Estimated by a model fitted to DFT

beta-Si3N4 (P63/m), Fe_Si-Ga_N complex by ML-estimated HSE06 (remark: shallow levels aren't counted) -> -1/-2 thermodynamic level below the CBM 1.66 eV